Calculated results with some random noise added

approximate HSE06 run on cubic diamond (C), substitutional Sn on the C site paired with Si substituting for C at nearest-neighbour distance (remark: Si_C–Sn_C(-2) may not be converged) finished: complex binding energy, Si_C(0) + Sn_C(0) + 2 e⁻ → Si_C–Sn_C(-2) = -2.29 eV